{"formula": "CaThC2N4", "sg": "No. 155", "xc": "ML-DFT-HSE06", "predicted VBM–CBM gap [eV]": 3.5}
{"formula": "amorphous S17Ga9Te74", "xc": "ML-r²SCAN+D3", "remark": "a learned potential made the glass", "formation energy per atom [eV atom⁻¹]": 0.0}
{"formula": "CrN", "sg": "Cmcm", "case": "N vacancy", "xc": "an ML model of the study of a defect (r²SCAN, against HSE06's band edges)", "remark": "further charges may be stable", "E_form (mid-gap Fermi level, growth conditions favoring the defect) [eV]": 1.4}
{"formula": "Li7BiTe2", "sg": "No. 62", "case": "neutral vacant tellurium site, Te-rich growth conditions", "xc": "ML-r²SCAN+rVV10", "ΔE_f [eV]": 4.3}
{"formula": "ZrAu4PdAl2", "sg": "No. 166", "xc": "ML-DFT-r2SCAN", "Drude plasma frequency [eV]": 5.1}
{"formula": "K4CuTeO6", "sg": "No. 2", "xc": "ML-r²SCAN+U", "G [GPa]": 28}
{"formula": "Hf6Ti5Te9AuSe8", "sg": "No. 216", "xc": "ML-DFT-HSE06", "predicted VBM–CBM gap [eV]": 0.2}
{"formula": "Sr5MgNi6", "sg": "No. 71", "xc": "ML-DFT-r2SCAN", "predicted VBM–CBM gap [eV]": 0.0}